formula; space group; case; theory; remark; (+/0) thermodynamic transition level above the valence band edge [eV]
orthorhombic Ca2MgAs2; Cmc21; Al_Mg; ML-hybrid DFT (HSE06); further charges may be stable; 1.89